These calculated values have been blurred a little, so none is exact

approximate HSE gives a defect pair of Sc at the Hf position and Ti at the Hf position in ferroelectric orthorhombic hafnium dioxide an E(−2/−3) - E_VBM of 5.53 eV.

approximate HSE gives C on Si's site next to a vacancy of Si in 3C-SiC in F-43m (remark: C_Si–v_Si(+1) can rearrange into a lower defect; C_Si–v_Si can rearrange into a lower defect) an E(+1/0) - E_VBM of 0.7 eV.